* cadmium iodate (Cd(IO$_{3}$)$_{2}$) in P2$_{1}$, for T = 300 K: ML-r2SCAN meta-GGA phonon thermal diffusivity 0.56 mm²/s
* SiS$_{2}$ (010)/Ba$_{2}$ZrO$_{4}$ (001): ML-r2SCAN+rVV10 interface dipole barrier 0.14 eV
* La3GaAg3 in Imm2: ML-r2SCAN meta-GGA product of resistivity and electron mean free path along the most favourable axis 18.2 ×10⁻¹⁶ Ω m²
* Sr$_{13}$In$_{3}$Cu$_{3}$Bi$_{8}$P$_{3}$ in P1: ML-r2SCAN+rVV10 ε″ (interband, 1.5 eV) 8.2